Surrogate-model predictions

ML-r2SCAN+rVV10 predicts that a CuAu3(111) [Pm-3m]/ZrB2(0001) [P6/mmm] junction has a W_sep of 3.86 J m⁻².